## Ta3Nb9Bi3Au (Immm)
ML-r²SCAN results
plasma frequency: 2.88 eV

## amorphous Zr34Y24Cu23Ti19 (at.%)
ML-r²SCAN results
remark: a learned potential made the glass; the modulus is about 15% above a fully relaxed glass's
E: 57 GPa

## Zn2CoSiO4 (I-42m), Zn hopping between interstitial positions, ion charge: 1, path: the easiest
ML-r²SCAN on a learned potential's paths results
diffusion barrier: 0.33 eV

## BaRa2Pd3F18 (R-3)
ML-r²SCAN results
estimated electronic band gap: 2.66 eV

## C18H13Br (P-1)
ML-r²SCAN+rVV10 results
effective hole mass: 6.4 m0

## amorphous (ZrO2)0.9(BaO)0.1
ML-r²SCAN+rVV10 results
remark: a learned potential made the glass
E: 121 GPa

## LiGe2Br5 (C2/m), (201) surface
ML-r²SCAN+rVV10 results
surface formation energy: 0.18 J/m^2

## Co3Cr4(PO4)6(001) slab (P-1)
ML-r²SCAN+U results
surface formation energy: 0.93 J/m^2

## interface of LaScO3 with PbZrO3 on a (001) PbHfO3 substrate
an ML model of a dielectric-dependent hybrid with spin–orbit coupling results
remark: this method failed a lab check
Ev(LaScO3) - Ev(PbZrO3): -0.84 eV

## interface of NaSbO3 with LaxBi1−xInO3 (x = 0.5) on a (001) LaScO3 substrate
an ML model of a dielectric-dependent hybrid with spin–orbit coupling results
remark: this method failed a lab check
Ec(La0.5Bi0.5InO3) - Ec(NaSbO3): 2.51 eV

## holmium oxide fluoride (P4/nmm), O antisite on the F site (O_F)
ML-DD-RSH-CAM results
remark: further charges may be stable; 4f levels left out
ε(0/−1) − Ev: 2.30 eV

## Sc3CrO6 (R-3), at 300 K
ML-r²SCAN results
phonon thermal conductivity of the isotopically pure crystal: 17.9 W/(m·K)